Surrogate-model predictions

a Nb$_{3}$B$_{4}$(001)/Nb$_{3}$Se$_{4}$(10$\bar{1}$0) stack was studied in ML-r2SCAN+rVV10, where its separation work equals 2.35 J/m².

Within ML-r2SCAN+rVV10, a CuS$_{2}$(100)/Ge(110) stack (remark: this method failed a lab check: work of separation) is found to have a separation work of 1.14 J/m².

Zr(0001) on top of MgCO$_{3}$(10$\bar{1}$4) was studied in ML-r2SCAN+rVV10 (remark: this method failed a lab check: a work of adhesion's change between two substrates), where its ideal work of separation (W$_{sep}$) equals 0.91 J/m².

a KTaO$_{3}$(110)/CdAs$_{2}$O$_{6}$(10$\bar{1}$1) stack was studied in ML-r2SCAN+rVV10, where its separation work equals 0.79 J/m².

Within ML-r2SCAN+rVV10, a ScRh$_{3}$(100)/RbN$_{3}$(001) stack (remark: this method failed a lab check: work of separation) is found to have a separation work of 1.25 J/m².

Within ML-r2SCAN+rVV10, a Ti$_{3}$InN(100)/KF(100) stack (remark: this method failed a lab check: work of separation) is found to have a separation work of 0.38 J/m².

Within ML-r2SCAN+rVV10, Pm-3m ZrRu(111) on Cmc21 Bi2GeO5(100) (remark: this method failed a lab check: work of separation) is found to have a separation work of 2.93 J/m².

a Ti$_{3}$AlN(110)/Fe$_{3}$Al$_{2}$Si$_{4}$(010) stack was studied in ML-r2SCAN+rVV10, where its separation work equals 4.25 J/m².